Estimated by a model fitted to DFT

* rutile SnO2, Mg on Sn's site next to N on O's site: surrogate HSE06 binding energy (positive if they attract) (Mg_Sn(+1) + N_O(+4) → Mg_Sn–N_O(+5)) 3.57 eV
* anatase TiO2, Cu atom at an interstitial site beside a vacant Ti site: surrogate HSE06 binding energy associated with v_Ti(-4) + Cu_i(+2) → v_Ti–Cu_i(-2) 2.08 eV
* monoclinic HfO2 in P21/c, extra Na atom between lattice sites and substitutional Nb on the Hf site on neighbouring sites: surrogate HSE06 (remark: shallow levels aren't counted) (0/-1) level measured from the valence band maximum 5.64 eV
* 4H-SiC, single S atom replacing C as a nearest neighbour of Mg substituting for Si: estimated HSE06 E_B (neutral) 6.18 eV
* wurtzite AlN, complex of Cr at an interstitial site and Zn at a site normally held by Al at nearest-neighbour separation: surrogate HSE06 binding energy at E_F = the valence band's top 1.11 eV
* InGaZnO4 in P2/m, P_Ga substitutional defect and the Zn monovacancy on neighbouring sites, an ordered alloy: estimated HSE06 binding energy of the complex formed via P_Ga(+2) + v_Zn(-2) → P_Ga–v_Zn(0) 1.7 eV
* ceria (CeO2), H at an interstitial site as a nearest neighbour of one Al atom in place of a host Ce atom: surrogate HSE06 (remark: shallow levels aren't counted) ε(+2/0) − E_V 0.74 eV
* litharge-type SnO, nearest-neighbour pair of the C-on-Sn substitution and one Ti atom in place of a host Sn atom: ML-estimated HSE06 complex binding energy, C_Sn(0) + Ti_Sn(0) → C_Sn–Ti_Sn(0) 0.09 eV
* 2H-WSe2, complex of F at a Se site and substitutional Ga on the Se sublattice: estimated HSE06 (remark: shallow levels aren't counted) transition level for +1/0 relative to the VBM 0.18 eV
* wurtzite ZnO in P63mc, complex of a Cd atom occupying a Zn site and interstitial Na: ML-HSE06 binding energy associated with Cd_Zn(0) + Na_i(+1) → Cd_Zn–Na_i(+1) 0.11 eV
* c-In2O3, W_In-Co_i complex: estimated HSE06 neutral-state association energy -0.43 eV
* HfZrO4 in Pc, N atom at an interstitial site beside Ti at a Hf site, an ordered alloy: estimated HSE06 pair binding energy (Ti_Hf(-2) + N_i(-1) → Ti_Hf–N_i(-3)) 0 eV